Values estimated by a neural network (not first-principles results)

[ML-HSE06 with spin–orbit coupling] CdSe0.875Te0.125/MgSe0.3125Te0.6875 heterostructure, (110) orientation, at the in-plane lattice constant of MgTe (remark: this method failed a lab check): CBM of MgSe0.3125Te0.6875 relative to CdSe0.875Te0.125 = 1.43 eV
[ML-r²SCAN] (Li,Sn)O_x-inserted amorphous SiO2/HfO2 (inserted cations: 75% Li, 25% Sn) (remark: a learned potential made the glass; this method failed a lab check; the HfO2 is largely crystalline): change in threshold voltage = -0.705 V